Estimates, from a fitted model

compound | ML-estimated bulk modulus [GPa]
NiO2 (nickel dioxide) (space group Pa-3, #205): 137
Ba7F7I3Te2: 36.9
Ti-Mn compound Ti2Mn: 129
praseodymium tantalum sulfide PrTa4S8: 102
FeP2S4: 30.3
Gd-Fe-Mo compound GdFe11Mo (space group I4/mmm, #139): 142
CaBaSbF: 38.9
rubidium barium fluoride RbBaF3 (space group Pm-3m, #221): 38.1
zirconium antimonide ZrSb12: 44.5
MgCuOSe (space group P4/nmm): 71
FeTe0.644Au0.276: 55
terbium manganese zinc oxide Tb2MnZnO6: 181
Mn3Cu2Ir3Se11: 79
GaSe0.59Te0.41 (space group P-6m2, #187): 32.2
CoSO3 (space group Pnma, #62): 79
barium holmium sulfide BaHo6S8: 76
Fe0.3Cu1.7SiO4: 118
Sr2CaS3: 57
Ni0.1Tm0.9Zn: 71
Zn0.2Co0.8S: 89
nickel osmium telluride Ni0.94Os0.06Te2: 54
lanthanum calcium iodide LaCaI: 27.8
In6N5 (space group C2/m): 129
lead cobalt tantalum oxide Pb3CoTa2O9: 121
beryllium germanide Be3Ge2: 96
Al0.6Fe0.4HO2: 136
Nb3In0.1348Te4As0.4042 (space group P63/m): 75
Al-Co-W-Sc compound Al0.8Co6.32W0.748Sc0.132: 201
CaGe0.94Si0.06: 51
Fe1.3Mg0.7SiO4: 141
sodium lanthanum iron sulfide NaLaFe2S4: 58
Cu2Ru2H7: 114